crystal & symmetry & functional & electron-phonon resistivity at 300 K [uOhm cm] \\
\hline
MgInNi2Te4Pt5 & Pnma & ML-r2SCAN meta-GGA & 51 \\
NaBaTi2O6 & R-3 & ML-r2SCAN meta-GGA & 84 \\
LaPdTl & P-62m & ML-r2SCAN meta-GGA & 75 \\
LaHf3N4 & Pm-3m & ML-r2SCAN meta-GGA & 23 \\
SrSi2Ge2 & R3m & ML-r2SCAN meta-GGA & 40 \\
Ba5Mn2Co3Si5 & P213 & ML-r2SCAN meta-GGA & 152 \\
Ta3N & Fddd & ML-r2SCAN meta-GGA & 44 \\
Ba2Ca2Ag2Pd5 & F-43m & ML-r2SCAN meta-GGA & 27 \\
TiVRh2 & Fm-3m & ML-r2SCAN meta-GGA & 72 \\
Np12SbP3S8 & C2/m & ML-r2SCAN meta-GGA & 73 \\
ScY2Ga & Ama2 & ML-r2SCAN meta-GGA & 124 \\
LiY4In3SiSn4 & P63/mmc & ML-r2SCAN meta-GGA & 46 \\
IrAs & Pmmn & ML-r2SCAN meta-GGA & 40 \\
Ti2Ni2SnSb & I-42d & ML-r2SCAN meta-GGA & 59 \\
CaLa2Sc & R-3m & ML-r2SCAN meta-GGA & 114 \\
Hf5Nb2Zn5Ni3Pd5 & P1 & ML-r2SCAN meta-GGA & 73 \\
Y6V4P3N9 & Pnnm & ML-r2SCAN meta-GGA & 101 \\
YCoGa5 & P4/mmm & ML-r2SCAN meta-GGA & 14 \\
Si2Ni5BPt6 & Cmmm & ML-r2SCAN meta-GGA & 24 \\
Dy2TmSb3 & Fm-3m & ML-r2SCAN meta-GGA & 24 \\
Mg2HfN2 & P63mc & ML-DFT (PBEsol) & 16 \\
CaAlTl & Amm2 & ML-r2SCAN meta-GGA & 40 \\
Zr2GeSiTe2 & P-4m2 & ML-r2SCAN meta-GGA & 19 \\
Y3Ga4Cl & I4/mcm & ML-r2SCAN meta-GGA & 45 \\